## GaO32Sm8Y7 (#8)
ML-DFT (r2SCAN) results
remark: 4f levels left out
predicted electronic band gap: 4.06 eV

## amorphous Ge13Ga28Sn12S47
ML-r2SCAN+rVV10 results
remark: a learned potential made the glass
energy of formation from the elements: -0.45 eV atom⁻¹

## ErNaO8W2 (#12)
ML-DFT (r2SCAN) results
low-frequency dielectric constant: 13.0

## NbRh on GaSb(110)
ML-DFT (r2SCAN) results
interface energy E_int: 0.41 J/m2